Machine-learning estimates for known or invented materials (not calculations)

Q: What does ML-r2SCAN+rVV10 give for BaCd2P2 (P-3m1) (calculated at 300 K)?
A: The lattice thermal conductivity without isotope scattering is 5.0 W/(m K).

Q: What does ML-r2SCAN+D4 give for a (001)-oriented surface of Bi2CdCs2Mg (P-4m2)?
A: The VBM depth below vacuum is 1.72 eV.